ML-r²SCAN+rVV10 predicts that Ra<sub>2</sub>Sr<sub>2</sub>BeO<sub>5</sub> (P-1, #2) has a cohesive energy of 5.4 eV/atom. ML-r2SCAN predicts that Eu<sub>2</sub>CuIrB<sub>2</sub> (Pmmm, #47) has a cohesive energy of 5.1 eV/atom. ML-r2SCAN predicts that DyMgPt (P-62m, #189) has a cohesive energy of 4.9 eV/atom. ML-r2SCAN gives Ti6NbS12 (C2/m) a cohesive energy of 5.2 eV/atom. ML-r2SCAN gives gallium(I) bromide (P2/c, #13) a cohesive energy of 2.6 eV/atom. ML-r²SCAN+rVV10 gives KGdSi<sub>2</sub>Se<sub>2</sub>O<sub>12</sub> (P-3, #147) a cohesive energy of 5.1 eV/atom. ML-r2SCAN gives TiMgZn4 (P6/mmm) a cohesive energy of 2.3 eV/atom. ML-r²SCAN+rVV10 gives Sb7H13IO5 (C2) a cohesive energy of 3.0 eV/atom. ML-r2SCAN gives La<sub>3</sub>Te<sub>2</sub>Ge<sub>3</sub> (Cmcm, #63) a cohesive energy of 4.7 eV/atom. ML-r2SCAN gives Y<sub>4</sub>NiPd<sub>3</sub> (Pmm2, #25) a cohesive energy of 5.0 eV/atom. ML-r²SCAN+rVV10 predicts that Ag2Bi2Mo3O11 (C2) has a cohesive energy of 5.0 eV/atom. ML-r2SCAN predicts that Ca<sub>2</sub>Ni<sub>3</sub> (Cmce, #64) has a cohesive energy of 3.8 eV/atom. ML-r²SCAN+rVV10 gives As<sub>2</sub>Se<sub>3</sub>Te (P-6m2, #187) a cohesive energy of 2.8 eV/atom. ML-r²SCAN+rVV10 predicts that NaHg<sub>4</sub>SbTe<sub>3</sub> (R-3m, #166) has a cohesive energy of 1.8 eV/atom. ML-r²SCAN+rVV10 gives Cs<sub>2</sub>InI<sub>5</sub> (Pnma, #62) a cohesive energy of 2.7 eV/atom. ML-r2SCAN gives NiIrCu<sub>2</sub> (P4mm, #99) a cohesive energy of 4.8 eV/atom. ML-r²SCAN+rVV10 predicts that Rb<sub>2</sub>Zn<sub>2</sub>Te<sub>2</sub>S (C2/m, #12) has a cohesive energy of 2.8 eV/atom. ML-r2SCAN gives RbLiF<sub>2</sub> (Pmc2<sub>1</sub>, #26) a cohesive energy of 4.0 eV/atom. ML-r2SCAN predicts that LaSc3(BO3)4 (C2/c) has a cohesive energy of 7.0 eV/atom. ML-r2SCAN predicts that Hf<sub>4</sub>P<sub>3</sub>As<sub>5</sub> (P-42m, #111) has a cohesive energy of 5.0 eV/atom. ML-r2SCAN gives Be<sub>5</sub>In<sub>6</sub>Ge<sub>5</sub>B<sub>4</sub>N<sub>20</sub> (P2<sub>1</sub>/c, #14) a cohesive energy of 4.9 eV/atom. ML-r2SCAN predicts that V<sub>2</sub>WCoMo<sub>2</sub>Ga<sub>2</sub> (P-4m2, #115) has a cohesive energy of 5.0 eV/atom. ML-r²SCAN+rVV10 gives In4SbP3 (P21/m) a cohesive energy of 3.2 eV/atom. ML-r2SCAN predicts that Mg2CaF6 (Cmmm) has a cohesive energy of 5.1 eV/atom. ML-r2SCAN gives La<sub>2</sub>Ga<sub>3</sub>Mg<sub>4</sub> (Cmce, #64) a cohesive energy of 2.9 eV/atom. ML-r²SCAN+rVV10 predicts that C<sub>38</sub>H<sub>32</sub>S<sub>4</sub>Si<sub>4</sub> (P-1, #2) has a cohesive energy of 5.1 eV/atom. ML-r2SCAN gives CdAlAsSe (Pc) a cohesive energy of 3.2 eV/atom. ML-r2SCAN predicts that Ni<sub>2</sub>GeN<sub>2</sub> (Pm, #6) has a cohesive energy of 4.5 eV/atom. ML-r2SCAN gives Ag<sub>4</sub>Zn<sub>3</sub>As<sub>4</sub> (P2/m, #10) a cohesive energy of 2.5 eV/atom. ML-r²SCAN+rVV10 predicts that RbLiNpSe<sub>3</sub> (Cmcm, #63) has a cohesive energy of 4.2 eV/atom. ML-r2SCAN predicts that MnPd<sub>3</sub>Ge<sub>2</sub> (P-62m, #189) has a cohesive energy of 4.3 eV/atom. ML-r2SCAN predicts that Ag<sub>2</sub>HfSiO<sub>5</sub> (I4/mmm, #139) has a cohesive energy of 5.6 eV/atom.